Estimated by a model fitted to DFT

Calculations on the first-neighbour pair formed by a vacant Hf site and substitutional Mn on the Hf site in monoclinic HfO2 with estimated HSE06 (remark: shallow levels aren't counted) yield a transition level above valence band (-4/-5) of 2.87 eV.